Sn4PTe7 (space group P-3m1) | ML-r2SCAN+rVV10 | volume-specific absorption cross-section σ$_{abs}$/V of a small sphere in H₂O (400–700 nm): 10.4 μm²/μm³
Sr10Y4CoSn2Au3 (space group Pmmn) | ML-r2SCAN | volume-specific absorption cross-section σ$_{abs}$/V of a small sphere in H₂O (400–700 nm): 27.1 μm²/μm³
CaMg$_2$Al$_9$Si$_3$W$_7$ (space group #1) | ML-r2SCAN | volume-specific absorption cross-section σ$_{abs}$/V of a small sphere in H₂O (400–700 nm): 11.1 μm²/μm³
BRh$_5$Al$_4$ (space group #123) | ML-r2SCAN | volume-specific absorption cross-section σ$_{abs}$/V of a small sphere in H₂O (400–700 nm): 16.0 μm²/μm³